Surrogate-model predictions for known or invented materials (not first-principles results).

We ran ML-r2SCAN+rVV10 on Ba$_5$BiSbO$_2$ [P4/mmm] and found that its CBM effective mass is 0.3 m_0.